These calculated values have been blurred a little, so none is exact

crystal  space group  case  theory  transition level above valence band (0/-1) [eV]
HfSiO4  I41/amd  Y on Hf's site next to Y on Hf's site  approximate DFT-HSE06  -0.41